- Pbcn CaNb2O6(100) on P63mc BeO(0001)A: ML-r2SCAN+rVV10 with HSE06 band edges conduction-band offset (CaNb$_2$O$_6$ minus BeO) -3.8 eV